crystal	symmetry	case	functional	remark	result
rhombohedral Fr12In2RhO12	R3	Rh vacancy, in the growth that favours it most	ML-r2SCAN+rVV10 with HSE06 band edges	further charges may be stable	E_form (EF at midgap) 2.57 eV
hexagonal CuBiO2	P63/mmc	-	ML-r2SCAN+U	-	predicted band gap Eg 1.06 eV
CaMg2Sb2 (0001) covered by Ba4As2O (101)	-	-	ML-r2SCAN+rVV10	this method failed a lab check	ideal work of separation (W_sep) 0.90 J m-2
triclinic CeZrN4O14	P-1	-	ML-r2SCAN and r2SCAN+rVV10	-	static εr 9.1
tetragonal ordered Y3In3Mo2Se1.5S9.5	P4212	temperature: 300	ML-r2SCAN+rVV10	-	κL (avg., isotopically pure, 300 K, r2SCAN-BTE) 1.04 W/m·K
tetragonal LaFe2B2	I4/mmm	migration of the B interstitial, path: the easiest	ML-r2SCAN on a learned potential's paths	-	migration energy barrier 1.82 eV
ScV31C31H	C2/m	-	ML-DFT (r2SCAN)	-	predicted band gap Eg 0.00 eV
triclinic RbSb2Br7	P-1	-	ML-r2SCAN+rVV10	-	effective hole mass 3.3 m_0
tetragonal AgZn2AlSe4	I-42m	migration of the Ag interstitial, ion charge: 1, path: the easiest	ML-r2SCAN on a learned potential's paths	-	migration energy barrier 0.14 eV
YOF (0001) (rhombohedral oxyfluoride structure) with a Cu (001) overlayer	-	-	ML-r2SCAN+rVV10 with HSE06 band edges	-	φBn 3.02 eV
orthorhombic LiCaPaS4	Imma	-	ML-r2SCAN+rVV10	-	effective hole mass 1.61 m_0
monoclinic Cd2SnO3	Cm	-	ML-DFT (r2SCAN)	-	κL (avg., isotopically pure, 300 K, r2SCAN-BTE) 2.98 W/m·K